Compound	Space group	Theory	Interband ε2 (3 eV)
Li3La2Te	Cmcm	ML-r2SCAN	5.5